ML estimates for possibly hypothetical materials (not first-principles results)

When Na3P in P63/mmc is calculated with ML-r²SCAN+rVV10 and r²SCAN, the largest ωLO among the polar modes is 283 cm-1.
We ran ML-r²SCAN+rVV10 and r²SCAN on orthorhombic GaAl₃Ba₂Se₅S₃ in Cccm and found that its largest ωLO among the polar modes is 480 cm-1.
When monoclinic niobium oxydiiodide in C2 is calculated with ML-r²SCAN and r²SCAN+rVV10, the largest ωLO among the polar modes is 734 cm-1.
We ran ML-DFT (r2SCAN) on orthorhombic calcium monoaluminate in Ama2 and found that its largest ωLO among the polar modes is 973 cm-1.